crystal; theory; remark; result
amorphous Ti₀.₄₆Hf₀.₄₄Si₀.₁O₀.₉₁₈N₀.₇₂₁; ML-r2SCAN with HSE06's shift; "a learned potential made the glass; this method failed a lab check"; predicted optical gap E_opt from Tauc extrapolation 3.13 eV
Er₅Ga₃–SiGe(001) interface; ML-r2SCAN with HSE06 band edges; "this method failed a lab check; 4f levels left out"; n-type barrier height 0.29 eV